Values estimated by a neural network (not simulated directly)

At the ML-r²SCAN+rVV10 level, Ta-Hf-Zr-O glass (cation ratio Ta:Hf:Zr = 71:18:11) (remark: a learned potential made the glass) shows an elastic modulus (E) of 103 GPa.
According to ML-r²SCAN+rVV10, Hf23.6Nb7.8Y3.9O49.2N15.5 glass (remark: a learned potential made the glass) has an elastic modulus (E) of 146 GPa.
At the ML-r²SCAN+rVV10 level, Si-W-O glass (cation ratio Si:W = 86:14) (remark: a learned potential made the glass) shows an elastic modulus (E) of 58 GPa.
At the ML-r²SCAN+rVV10 level, amorphous Al62Hf32Ti6 oxide (remark: a learned potential made the glass) shows an elastic modulus (E) of 153 GPa.
At the ML-r²SCAN level, amorphous N61Al28P11 (remark: a learned potential made the glass; the modulus is about 15% above a fully relaxed glass's) shows an elastic modulus (E) of 230 GPa.
At the ML-r²SCAN+rVV10 level, Ge-Sb-Sn glass (28 at.% Sb and 19 at.% Sn, balance Ge) (remark: a learned potential made the glass) shows an elastic modulus (E) of 54 GPa.
At the ML-r²SCAN level, amorphous Fe56Ta23Y10Si11 (remark: a learned potential made the glass; the modulus is about 15% above a fully relaxed glass's) shows an elastic modulus (E) of 121 GPa.
According to ML-r²SCAN+rVV10, amorphous La33Hf25Si24Al18 oxynitride with 6% N (remark: a learned potential made the glass) has an elastic modulus (E) of 99 GPa.
At the ML-r²SCAN level, amorphous Cr77B10C13 (remark: a learned potential made the glass; the modulus is about 15% above a fully relaxed glass's) shows an elastic modulus (E) of 171 GPa.
According to ML-r²SCAN, Ni-W-Si glass (14 at.% W and 12 at.% Si, balance Ni) (remark: a learned potential made the glass; the modulus is about 15% above a fully relaxed glass's) has an elastic modulus (E) of 147 GPa.
According to ML-r²SCAN+rVV10, Se-Sn-Sb-Ge glass (8 at.% Sn, 7 at.% Sb and 2 at.% Ge, balance Se) (remark: a learned potential made the glass) has an elastic modulus (E) of 14.9 GPa.
According to ML-r²SCAN+rVV10, Sc-Ti-Bi-O glass (cation ratio Sc:Ti:Bi = 37:33:30) (remark: a learned potential made the glass) has an elastic modulus (E) of 96 GPa.
According to ML-r²SCAN+rVV10, amorphous C40Si25H19N16 at 2.221 g/cm³ (remark: a learned potential made the glass) has an elastic modulus (E) of 148 GPa.
According to ML-r²SCAN+rVV10, amorphous Ti75La19Ni6 oxide (remark: a learned potential made the glass) has an elastic modulus (E) of 113 GPa.
According to ML-r²SCAN+rVV10, amorphous Pb80Nb20 oxide (remark: a learned potential made the glass) has an elastic modulus (E) of 32.5 GPa.
At the ML-r²SCAN+rVV10 level, S-Te-Mo glass (30 at.% Te and 26 at.% Mo, balance S) (remark: a learned potential made the glass) shows an elastic modulus (E) of 34.4 GPa.
According to ML-r²SCAN+rVV10, Zn-In-Ti-O glass (cation ratio Zn:In:Ti = 66:23:11) (remark: a learned potential made the glass) has an elastic modulus (E) of 98 GPa.
According to ML-r²SCAN+rVV10, Hf26.3Sc12.4O41.7N19.6 glass (remark: a learned potential made the glass) has an elastic modulus (E) of 156 GPa.
At the ML-r²SCAN+rVV10 level, Ti-Nb-Ta-O glass (cation ratio Ti:Nb:Ta = 52:30:18) (remark: a learned potential made the glass) shows an elastic modulus (E) of 97 GPa.
According to ML-r²SCAN+rVV10, amorphous Hf71Zn29 oxide (remark: a learned potential made the glass) has an elastic modulus (E) of 135 GPa.
According to ML-r²SCAN+rVV10, amorphous Al74Si15Y11 oxynitride with 50% N (remark: a learned potential made the glass) has an elastic modulus (E) of 179 GPa.
At the ML-r²SCAN+rVV10 level, (Ti0.45Zr0.35Hf0.2)O2 glass (remark: a learned potential made the glass) shows an elastic modulus (E) of 134 GPa.
According to ML-r²SCAN, amorphous Al78Hf15Ni7 (remark: a learned potential made the glass; the modulus is about 15% above a fully relaxed glass's) has an elastic modulus (E) of 114 GPa.
According to ML-r²SCAN+rVV10, Si23.9Sr9.7B8.4O33.6N24.4 glass (remark: a learned potential made the glass) has an elastic modulus (E) of 87 GPa.